Ba3SnF8 [I4/mmm] by ML-r²SCAN -> electron band mass 1.05 m_e
orthorhombic Ba<sub>3</sub>SnI<sub>2</sub> [Fddd, orthorhombic] by ML-r²SCAN+rVV10 -> electron band mass 0.42 m_e
monoclinic Sr<sub>2</sub>Sn<sub>3</sub>O<sub>8</sub> [P2<sub>1</sub>/c, monoclinic] by ML-r²SCAN -> electron band mass 0.37 m_e
Cs3Ca2NpSe6 [C2/m] by ML-r²SCAN+rVV10 -> electron band mass 4.2 m_e
RbNaFe2F8 [P-3] by ML-r²SCAN+U+rVV10 -> electron band mass 48 m_e
triclinic C<sub>10</sub>H<sub>4</sub>O<sub>4</sub>Ba [P-1, triclinic] by ML-r²SCAN+rVV10 -> electron band mass 5.6 m_e
monoclinic NbS<sub>2</sub>I<sub>2</sub> [C2/m, monoclinic] by ML-r²SCAN+rVV10 -> electron band mass 1.50 m_e
monoclinic AuVO<sub>4</sub> [C2/c, monoclinic] by ML-r²SCAN -> electron band mass 2.74 m_e
orthorhombic SmDyAl<sub>2</sub>O<sub>6</sub> [Pmn2<sub>1</sub>, orthorhombic] by ML-r²SCAN -> electron band mass 1.33 m_e
monoclinic Li<sub>6</sub>Sn<sub>3</sub>PdO<sub>11</sub> [P2<sub>1</sub>, monoclinic] by ML-r²SCAN -> electron band mass 4.2 m_e
monoclinic Cs<sub>2</sub>H<sub>4</sub>TeO<sub>6</sub> [C2/c, monoclinic] by ML-r²SCAN+rVV10 -> electron band mass 0.58 m_e
orthorhombic BrH<sub>4</sub>H<sub>2</sub>AsO<sub>4</sub> [P2<sub>1</sub>2<sub>1</sub>2<sub>1</sub>, orthorhombic] by ML-r²SCAN+rVV10 -> electron band mass 1.56 m_e
rhombohedral CsIF<sub>2</sub> [R-3m, rhombohedral] by ML-r²SCAN+rVV10 -> electron band mass 0.95 m_e
Li2MgP2O7 [P42/mnm] by ML-r²SCAN -> electron band mass 0.57 m_e
Al17O21N3 [P1] by ML-r²SCAN+U -> electron band mass 0.40 m_e
orthorhombic RbCuGaF<sub>6</sub> [Imma, orthorhombic] by ML-r²SCAN -> electron band mass 12.6 m_e